ML-r²SCAN with HSE06 band edges gives As vacancy in FeAs2 [Pnnm] (remark: further charges may be stable) an acceptor ionization energy (-/0) of 0.84 eV.
ML-HSE predicts that K3LiCe2Se6 [C2/m] has an estimated band gap of 2.03 eV.
ML-r²SCAN+rVV10 predicts that Imma Zn2SnO4(010) [spinel (110)] on Fm-3m Ar(100) (remark: this method failed a lab check) has a work per unit area to separate the interface into two free surfaces of 0.18 J m⁻².
ML-HSE gives the (100) TcSbO2F8 surface [P21/c] (from the bulk band edges) an E_vac − E_VBM of 11.33 eV.
ML-RPBE predicts that the (111) ThCo2Sn surface [Fm-3m] has an OOH adsorption energy (RPBE) of 2.37 eV.
ML-r²SCAN+rVV10 with HSE06 band edges gives trigonal SnS2(0001) deposited on rhombohedral NaInSe2(01-12) a valence band offset of SnS2 with respect to NaInSe2 of -0.68 eV.
ML-r²SCAN predicts that the (0001) surface of AgVTeO6 [P-31c] has an E_vac − E_VBM of 5.91 eV.
ML-r²SCAN+U predicts that Al2MoO5 [Pnnm] has a direction-averaged coefficient of linear thermal expansion (CLTE) at 300 K of 5.3 10⁻⁶/K.